# Properties predicted by machine learning for materials that may not exist

[ML-r2SCAN] ScLaO3 (space group Cmcm): cohesive energy = 7.1 eV/atom